Machine-learning estimates, not calculations

CuAl2(110) on top of ZnCr2O4(100) by ML-predicted r2SCAN+rVV10 (remark: this method failed a lab check: work of separation) -> ideal work of separation 2.68 J/m^2